Estimated by a model fitted to DFT

CoSi2 (Fm-3m, cubic), vacancy-assisted diffusion of substitutional Ta on Si sites, fluorite-type
functional: estimated DFT (r2SCAN)
migration barrier: 2.16 eV

CdTe, Ar_i diffusion, q=0
functional: ML-hybrid DFT (HSE06)
migration barrier: 0.76 eV

HfO2 (Pca2_1, orthorhombic), In_i diffusion, polar orthorhombic, q=+3
functional: ML-predicted hybrid DFT (HSE06)
migration barrier: 2.1 eV

HfZrO4 (Pc, monoclinic), Ag_i diffusion, ordered ferroelectric, q=0
functional: ML-DFT (r2SCAN)
migration barrier: 1.16 eV

BAs (F-43m, cubic), Ca_i diffusion, zinc-blende, q=+2
functional: ML-predicted DFT (r2SCAN)
migration barrier: 2.27 eV

TiO2 (I4_1/amd, tetragonal), Au_i diffusion, anatase, q=-1
functional: estimated hybrid DFT (HSE06)
migration barrier: 0.96 eV

SiGe (F-43m, cubic), Co_i diffusion, ordered zinc-blende, q=+1
functional: estimated hybrid DFT (HSE06)
migration barrier: 0.65 eV

TaN (P-6m2, hexagonal), vacancy-assisted diffusion of substitutional Ru on N sites, WC-type
functional: estimated DFT (r2SCAN)
migration barrier: 5 eV